# Machine-learning estimates

According to ML-r2SCAN+rVV10, (SiO₂)₀.₇₃₄(Ta₂O₅)₀.₂₆₆ glass (remark: a learned potential made the glass) has a modulus of elasticity in tension of 71 GPa.

According to ML-DFT-r2SCAN, Rb₂KAlF₆ [Fm3̄m, cubic] has a hole eff. mass of 11 m0.

At the ML-DFT-r2SCAN level, SrLaMn₂S₅ [P4/mmm, tetragonal] shows a bulk modulus K of 63 GPa.

At the ML-DFT-r2SCAN level, K₂CaV₂O₇ [P4₂/mnm, tetragonal] shows a conduction-band effective mass of 12 m0.

According to ML-DFT-r2SCAN, Sn₃CTe₃ [I4₁32, cubic] has a plasma frequency of 1.8 eV.

According to ML-DFT-r2SCAN, Ca2Hg3CdO6 [P-1] has a bulk modulus K of 69 GPa.

At the ML-r2SCAN on a learned potential's paths level, Mg vacancy (Vac(Mg)) diffusion in MgCdZnO₃ [Cc, monoclinic] (ion charge: 2, path: the easiest) shows an Em of 1.8 eV.

According to ML-r2SCAN+rVV10, a film of Tl(0001) on VSi-ended V₃Si(001) (A15 structure) (remark: this method failed a lab check) has a work of separation W_sep of 1.8 J/m2.

According to ML-DFT-HSE06, a C-on-O substitution in BaSr₂O₃ [P3̄m1, trigonal] (remark: further charges may be stable) has a charge-state transition level (1+/0) referenced to the VBM of 2.4 eV.

At the ML-r2SCAN+rVV10 level, As₅₁Te₄₉ glass (at.%) (remark: a learned potential made the glass) shows a dens. of 5.3 g/cm³.

According to ML-HSE06+D3, La₃SbP [Pnma, orthorhombic] has a predicted bandgap of 0.0 eV.

At the ML-r2SCAN+rVV10 with HSE06 band edges level, YB₁₂(100) [Fm3̄m] on a Sb₂Se₃(100) [Pnma] substrate (remark: this method failed a lab check) shows a ΦBn of 0.6 eV.